# ML estimates for real and hypothetical materials (not calculations)

ML-r2SCAN meta-GGA gives strontium terbium manganese oxide (SrTb₂MnO₅) [P4/mbm, no. 127] (300 K) a lattice thermal conductivity including grain-boundary scattering (100 nm grains) of 1.80 W/m·K.

ML-r²SCAN+U and HSE06 predicts that Al₂SiMoO₈ [F23, no. 196] has a frequency of the highest polar LO mode of 1072 cm-1.

ML-r2SCAN meta-GGA predicts that TiV₁₄Ga intermetallic [Cmmm, no. 65] has an average volume per atom of 13.7 Å³/atom.

ML-r²SCAN+rVV10 gives antimony nitride [P3m1, no. 156] a B/G ratio of 1.64.